| Crystal | Space group | System | Functional | IP [eV] |
|---|---|---|---|---|
| (001) CsNaF2 surface | C2/c | from the bulk band edges | ML-DFT (r2SCAN) | 6.28 |